Values estimated by a neural network for materials that may not exist.

Q: What does ML-r2SCAN+U give for Er₂Nb₆TiCl₁₈ (space group R-3)?
A: The effective mass of conduction electrons within the a–b plane is 25 mₑ.

Q: What does ML-DFT-r2SCAN give for CuMnIO₆ (space group P4₂nm)?
A: The effective mass of conduction electrons within the a–b plane is 2.1 mₑ.

Task: estimate the ML-DFT-r2SCAN result for SrLa₂SnO₆ (space group R-3).
Answer: effective mass of conduction electrons within the a–b plane 0.6 mₑ

Q: What does ML-DFT-r2SCAN give for NaScTe₂ (space group P6₃/mmc)?
A: The effective mass of conduction electrons within the a–b plane is 0.6 mₑ.

Task: estimate the ML-r2SCAN+rVV10 result for CsTlCdCl₄ (space group I4mm).
Answer: effective mass of conduction electrons within the a–b plane 0.6 mₑ

Task: estimate the ML-DFT-r2SCAN result for BaAs₂ (space group P4₃2₁2).
Answer: effective mass of conduction electrons within the a–b plane 0.5 mₑ

Q: What does ML-DFT-r2SCAN give for BaSr₆V₄O₁₇ (space group R-3m)?
A: The effective mass of conduction electrons within the a–b plane is 9 mₑ.

Q: What does ML-DFT-r2SCAN give for CaEuH2Cl2 (space group P4mm)?
A: The effective mass of conduction electrons within the a–b plane is 0.6 mₑ.